formula	symmetry	functional	remark	result
Sc$_3$Hf$_5$N$_8$	No. 166	ML-r2SCAN	-	estimated electronic band gap 0.00 eV
monoclinic MoO$_2$(100) on a Li$_3$Sb(111) substrate	-	ML-r2SCAN+rVV10	this method failed a lab check	ideal work of separation 1.42 J/m²
Ca$_3$PbCl$_4$F$_4$	No. 99	ML-HSE06	-	estimated electronic band gap 5.51 eV
amorphous SiC$_{0.2}$N$_{1.022}$ (density 2.043 g/cm³)	-	ML-r2SCAN+rVV10	a learned potential made the glass	energy of formation ΔE$_f$ -0.67 eV/atom
Cd$_3$ZnBr$_8$	No. 166	ML-r2SCAN	-	bulk elastic modulus 15.3 GPa
HfTiIn$_2$CoF$_{14}$	No. 160	ML-r2SCAN+U	-	hole effective mass 6.4 m0
amorphous Ge$_{0.8}$Hf$_{0.2}$O$_2$ on SiGe	-	ML-r2SCAN with hybrid band edges	a learned potential made the glass; this method failed a lab check	conduction band discontinuity (Ge$_{0.8}$Hf$_{0.2}$O$_2$ relative to SiGe) 1.08 eV
Cr$_2$SiO$_4$	No. 227	ML-r2SCAN+U and HSE06	-	static dielectric constant 9.4